# Output of a DFT surrogate for possibly hypothetical materials

At the ML-r²SCAN level, the (10-11) surface of rhombohedral Ba$_{2}$LuSbO$_{6}$ [R-3, #148] (from the bulk band edges) shows an ionization potential of 3.7 eV. At the ML-r2SCAN+rVV10 level, B$_{38}$Si$_{62}$ glass (density 2.380 g/cm³) (remark: a learned potential made the glass) shows a Young's modulus of 146 GPa.